Machine-learning estimates, not calculations

* rhombohedral Bi3Se4(0001) on fcc Pd(110): estimated r²SCAN+rVV10 work of separation 2.25 J/m²
* Pm-3m FeRh(100) on F-43m NbRuSb(110): estimated r²SCAN+rVV10 (remark: this method failed a lab check: work of separation) work of separation 3.2 J/m²
* P63/mmc Ti(10-10) on P-6m2 ZrTe(11-20): estimated r²SCAN+rVV10 work of separation 2.71 J/m²
* Ir(001) in contact with YB2(10−11): estimated r²SCAN+rVV10 (remark: this method has passed no lab check, and failed one on pairs that react) work of separation 4.47 J/m²
* P6/mmm NdGa2(0001) on P63/mmc SrIn2P2(0001): estimated r²SCAN+rVV10 (remark: this method failed a lab check: work of separation) work of separation 2.67 J/m²
* cubic HfN(100) on hexagonal Tc(0001): estimated r²SCAN+rVV10 work of separation 3.63 J/m²
* bcc Nb(110) on tetragonal V5Si3(110): estimated r²SCAN+rVV10 work of separation 4.61 J/m²
* tetragonal Mo5Si3(100) on tetragonal HfO2(001): estimated r²SCAN+rVV10 (remark: this method failed a lab check: work of separation) work of separation 1.58 J/m²
* monoclinic TaSb2(001) on cubic TbHg(111): estimated r²SCAN+rVV10 work of separation 2.82 J/m²
* fcc Ag(110) on orthorhombic Ge2ON2(110): estimated r²SCAN+rVV10 (remark: this method failed a lab check: work of separation) work of separation 1.38 J/m²
* Pnma GdScO3(001) on Fm-3m SrF2(110): estimated r²SCAN+rVV10 work of separation 1.2 J/m²
* tetragonal Nb3B2(100) on 4H SiC(10-10): estimated r²SCAN+rVV10 (remark: this method failed a lab check: work of separation) work of separation 3.59 J/m²
* cubic Nb3Pt(110) on rhombohedral MoB2(01-12): estimated r²SCAN+rVV10 work of separation 5.34 J/m²
* CrB-type NiB(010) on hexagonal WB2(10-12): estimated r²SCAN+rVV10 work of separation 3.6 J/m²
* Im-3m Cs(110) on P-3m1 ThCu2P2(0001): estimated r²SCAN+rVV10 (remark: this method failed a lab check: work of separation) work of separation 0.83 J/m²
* Fm-3m DyH2(111) on R-3m RbPrSe2(10-14): estimated r²SCAN+rVV10 (remark: this method failed a lab check: work of separation) work of separation 0.69 J/m²
* Ce(001) in contact with rock salt-structured TaN(110): estimated r²SCAN+rVV10 (remark: this method has passed no lab check, and failed one on pairs that react) work of separation 3.75 J/m²
* tetragonal Pd4S(001) on B2 TbMg(100): estimated r²SCAN+rVV10 work of separation 4.33 J/m²
* P-3m1 HfSe2(0001) on F-43m InSb(110): estimated r²SCAN+rVV10 work of separation 0.21 J/m²
* Pm-3m VTc(100) on I4/m Ta4N5(100): estimated r²SCAN+rVV10 work of separation 4.07 J/m²
* orthorhombic SrSn(010) on monoclinic TaAs2(10-1): estimated r²SCAN+rVV10 work of separation 1.13 J/m²
* Fd-3m LaPt2(111) on P3121 GeO2(10-10): estimated r²SCAN+rVV10 (remark: this method failed a lab check: work of separation) work of separation 3.98 J/m²
* monoclinic NbAs2(001) on α-MoB(001): estimated r²SCAN+rVV10 work of separation 3.4 J/m²
* rhombohedral Ni3Se2(10-11) on tetragonal PbClF(001): estimated r²SCAN+rVV10 (remark: this method failed a lab check: work of separation) work of separation 0.64 J/m²